Surrogate-model predictions:

With ML-r2SCAN+rVV10, we obtain for GdHS2 [P2_1/m, monoclinic] (at a temperature of 300 K) an isotopically pure lattice thermal conductivity of 3.3 W/(m K).
Calculations on ZrC(100)/1L-MoSi2N4 with ML-r2SCAN+rVV10 yield a unrelaxed work of separation of 0.39 J/m².
With ML-DD-RSH-CAM, we obtain for the As_In defect in ordered In0.25Al0.75As [P-1, triclinic] (remark: further charges may be stable) a transition level above valence band (+1/0) of 1.09 eV.
With ML-DFT-r2SCAN, we obtain for As/Zn site exchange in AsBaFZn [P2_1, monoclinic] (charge: 0) an energy to exchange two nearby atoms of 3.61 eV.
With ML-DFT-r2SCAN, we obtain for a-Al0.46Si0.41Mg0.13Ox (remark: a learned potential made the glass) a static dielectric constant of 6.47.
With ML-DFT-HSE06, we obtain for cesium lead protactinium oxide (Cs3Pb2PaO6) [P-3m1, trigonal] an estimated band gap of 3.69 eV.
With ML-r2SCAN+rVV10, we obtain for the (11-2) surface of InGeF5 [C2/m] a surface energy of 0.32 J/m2.
Calculations on the RuB2(110)/Bi(0001) interface with ML-r2SCAN+rVV10 (remark: this method failed a lab check) yield a work of separation of 1.12 J/m².
With ML-r2SCAN with HSE06 band edges, we obtain for VSb2 on top of AlGaAs2(001) (remark: this method failed a lab check) an electron barrier of 1.05 eV.
With ML-DD-RSH-CAM, we obtain for the V_Ag defect in AgMgNiSe4Si [I-4, tetragonal] (remark: further charges may be stable) a transition level above valence band (0/-1) of 0.42 eV.
With ML-r2SCAN+rVV10 with HSE06 band edges, we obtain for Re(0001)/1L-PtTe2 (remark: this method failed a lab check) an electron barrier of 0.92 eV.
With ML-DFT-r2SCAN, we obtain for a (310)-oriented surface of Ta-Mo compound Ta5Mo [C2/m, monoclinic] a surface energy of 2.72 J/m2.
With ML-r2SCAN+rVV10, we obtain for the (100) surface of Pb2AlS4 [P-1] (from the bulk band edges) an ionization energy of 5.66 eV.
With ML-DFT-r2SCAN, we obtain for Li7Zn5 [P4/mmm] a plasma frequency of 6.74 eV.
Calculations on a-Zr-Al-Si-O-N (cation ratio Zr:Al:Si = 53:36:11, N/(N+O) = 0.26) with ML-DFT-r2SCAN (remark: a learned potential made the glass) yield a static dielectric constant of 17.9.
Calculations on monolayer SnO on NbN(100) with ML-r2SCAN+rVV10 yield a unrelaxed work of separation of 1.16 J/m².
With ML-DFT-r2SCAN, we obtain for the La-Zn-Pd-Pt compound La5Zn20Pd3Pt2 [C2/m, monoclinic] a plasma frequency of 3.25 eV.
Calculations on the Sn0.0625Si0.9375/Ge0.8125Si0.1875 interface, coherently strained to (001)-oriented Si0.84375Ge0.15625 with ML-HSE06 + SOC (remark: this method failed a lab check) yield an electron barrier from the first layer into the second of 0.33 eV.
With ML-r2SCAN+rVV10, we obtain for P4/nmm BaHCl(001) deposited on I4/mmm Hf3Te2(001) (remark: this method failed a lab check) a work of separation of 0.29 J/m².
Calculations on a (111)-oriented surface of strontium lanthanum telluride (SrLa2Te4) [P2/m, monoclinic] with ML-DFT-r2SCAN yield a surface energy of 0.34 J/m2.
Calculations on Ga_i migration in Ga12SiSn4Ti7 [C222_1, orthorhombic] (path: the easiest) with ML-r2SCAN on a learned potential's paths yield a migration barrier of 0.30 eV.
Calculations on C12H14I6N2 [P-1] with ML-r2SCAN+rVV10, quasi-harmonic to first order yield a mean linear thermal expansion at 300 K by r2SCAN of 24.6 10⁻⁶/K.
With ML-r2SCAN with HSE06 band edges, we obtain for N on O's site in BaZnP2O7 [P-1] (remark: further charges may be stable) a transition level above valence band (0/-1) of 2.37 eV.
Calculations on ZrAg on top of InP(001) with ML-r2SCAN with HSE06 band edges (remark: this method failed a lab check) yield an electron barrier of 0.20 eV.
With ML-r2SCAN+rVV10 with HSE06 band edges, we obtain for the I4/mmm Ca4Sb2O(001)/P4/nmm BiOF(001) heterojunction a valence offset (film less substrate) of 4.10 eV.
Calculations on barium copper iron oxide (BaCuFeO3) [I4mm, tetragonal] with ML-r2SCAN+U yield a formation energy of -1.85 eV/atom.
Calculations on a P-3m1 ZrTe2(0001) contact to R-3c NdAlO3(10-11) with ML-r2SCAN+rVV10 with HSE06 band edges (remark: this method failed a lab check; 4f levels left out) yield an electron barrier of 3.19 eV.
Calculations on barium rhodium vanadium oxide (Ba2RhVO6) [I4/m, tetragonal] with ML-r2SCAN+U yield an electronic permittivity of 8.8.
Calculations on a Pmmn TaNi3(010) contact to P4/nmm NaMgAs(001) with ML-r2SCAN+rVV10 with HSE06 band edges (remark: this method failed a lab check) yield an electron barrier of 0.23 eV.
With ML-r2SCAN with HSE06 band edges, we obtain for FeB4 on top of GaP(001) (remark: this method failed a lab check) an electron barrier of 1.15 eV.
With ML-DFT-r2SCAN, we obtain for chromium gallium molybdenum oxide (CrGaMo3O12) [P3m1, trigonal] a static dielectric constant of 7.6.
With ML-DFT-r2SCAN, we obtain for Pd2B on top of Si(110), with Mg segregation an interface energy of -0.08 J/m².